These calculated values have been blurred a little, so none is exact

When N_O-Li_i in m-HfO2 is calculated with approximate HSE06, the (3+/2+) charge transition level above the VBM is 0.64 eV.
We ran approximate HSE06 on As_Si-O_C in 4H-CSi (space group P6_3mc, No. 186) and found that its (2+/+) charge transition level above the VBM is 0.65 eV.
We ran approximate HSE06 on Ge_Si-H_i in low quartz (O2Si) and found that its (+/−) charge transition level above the VBM is 4.75 eV.
When Cd_Ga-In_Ga in wurtzite GaN (space group P6_3mc, No. 186) is calculated with approximate HSE06, the (0/−) charge transition level above the VBM is 0.33 eV.
When Mg_Si-O_i in beta-N4Si3 is calculated with approximate HSE06 (remark: Mg_Si–O_i(+1) can rearrange into a lower defect; Mg_Si–O_i(0) can rearrange into a lower defect; Mg_Si–O_i can rearrange into a lower defect), the (+/0) charge transition level above the VBM is -0.36 eV.
We ran approximate HSE06 on Se on As's site next to a vacancy of Ga in zinc-blende GaAs (space group F-43m) and found that its (−/2−) charge transition level above the VBM is 0.55 eV.
When Cl_O-F_O in α-Al2O3 (space group R-3c, No. 167) is calculated with approximate HSE06, the (0/2−) charge transition level above the VBM is 7.86 eV.
When C_O-Si_Ga in monoclinic Ga2O3 is calculated with approximate HSE06, the (0/−) charge transition level above the VBM is 3.27 eV.
When Ge_Zr-Y_Zr in monoclinic O2Zr is calculated with approximate HSE06 (remark: the host may rearrange around Ge_Zr–Y_Zr(+1)), the (+/0) charge transition level above the VBM is 0.81 eV.
We ran approximate HSE06 on As_Si-C_Si in zinc-blende GeSi (long-range-ordered alloy) (remark: As_Si–C_Si(+1) can rearrange into a lower defect; at or just beyond a band edge in HSE06) and found that its (+/0) charge transition level above the VBM is 1.17 eV.
We ran approximate HSE06 on B_Al-B_Al in wurtzite AlN (space group P6_3mc, No. 186) and found that its (+/0) charge transition level above the VBM is 0.99 eV.
We ran approximate HSE06 on Al_Sc-Zr_Sc in C-type O3Sc2 and found that its (0/−) charge transition level above the VBM is 5.28 eV.
When a vacancy of Ge next to interstitial O in diamond-cubic Ge (space group Fd-3m) is calculated with approximate HSE06, the (−/2−) charge transition level above the VBM is 0.77 eV.
We ran approximate HSE06 on F on O's site next to La on Zr's site in ZrSiO4 (space group I41/amd) and found that its (+/0) charge transition level above the VBM is 0.03 eV.
When As on B's site next to interstitial H in cubic BAs (space group F-43m) is calculated with approximate HSE06, the (0/−) charge transition level above the VBM is 1.81 eV.